Sr3Cu4As4 in P-3m1, (10-10) surface
functional: ML-r2SCAN
workfunction: 3.34 eV

1L ZrNCl supported on AuAl2(111)
functional: ML-r2SCAN+rVV10
work of adhesion W_adh for rigid separation: 0.36 J/m²

Sb3CBr5 in C2/c, No. 15
functional: ML-HSE06
predicted band-gap energy: 2.35 eV

non-crystalline Si0.46Sc0.31Ta0.23O1.96
functional: an ML model of a learned potential
mass density: 3.96 g/cm^3

Y2AlInCo2Se2 in P4mm, No. 99
functional: ML-r2SCAN
plasma frequency: 2.32 eV

film of TiW(110) [bcc (110)] on KBr(100), coincidence cell 2
functional: ML-r2SCAN+rVV10 with HSE06 band edges
remark: this method failed a lab check
Schottky barrier Φn: 0.96 eV

BiSbS3 in Pnma, No. 62, substitutional tin on the bismuth site (Sn(Bi))
functional: an ML model of the study of a defect (r2SCAN+rVV10, against HSE06's band edges)
remark: further charges may be stable
ΔHf of the defect at EF = E_VBM + Eg/2 in its most favorable growth limit: 0.36 eV

aurous bromide (AuBr) in I41/amd, No. 141, vacancy on the gold sublattice (V(Au))
functional: ML-r2SCAN+rVV10 with HSE06 band edges
remark: further charges may be stable
charge-state transition level (0/−) referenced to the VBM: 0.24 eV

Sm2WO6 in P2/c, No. 13
functional: ML-r2SCAN+rVV10
bulk modulus B0: 164 GPa

non-crystalline Ga0.59B0.41O1.5
functional: ML-r2SCAN
remark: a learned potential made the glass
low-frequency dielectric constant: 8.0

non-crystalline Si0.69Al0.31OxNy (N/(N+O) = 0.3)
functional: ML-r2SCAN
remark: a learned potential made the glass
low-frequency dielectric constant: 6.48

cadmium gallium sulfide (CdGa2S4) in I-4, No. 82
functional: ML-G0W0 with spin-orbit coupling
predicted band-gap energy: 3.71 eV

Cs3BAs2 in C2/c, (11-1) surface
functional: ML-r2SCAN
ionization energy: 2.76 eV

ScGe on BAs(001)
functional: ML-r2SCAN
interfacial energy γ: 0.23 J/m²

P21/c La2SiO5(10-1) on P-4m2 InGaSb2(100) [zincblende (110)]
functional: ML-r2SCAN+rVV10
remark: this method failed a lab check
interface separation energy: 0.62 J/m²

Cu10Cd3Zn2Sn5O20 in P-1, No. 2
functional: ML-r2SCAN
heat of formation: -1.19 eV/atom